Estimates, from a fitted model

Table. ML-estimated atomic volume [Å³].
Cs2HfTe3O12 = 15.83
Mg2AuO3F = 11.89
HoWClO3 = 15.72
LiH4C4BrO5 (space group P21/c) = 11.37
KGd2Ag3Se5 = 25.3
Ba3GeO5 = 17.22
Fe2BC5H8F3 = 9.66
In0.05Bi0.95I = 39.6